Estimated by a model fitted to DFT

{"formula": "4H-SiC", "case": "phosphorus–niobium defect pair (P_{Si}–Nb_{C})", "xc": "surrogate HSE06", "binding energy of the complex (Nb_{C}⁰ + P_{Si}¹⁺ -> (Nb_{C}-P_{Si})¹⁺, energy cost of separating the pair) [eV]": 0.91}